## HfTiGaAl in Pmmm
ML-r2SCAN meta-GGA results
E_form: -0.47 eV atom⁻¹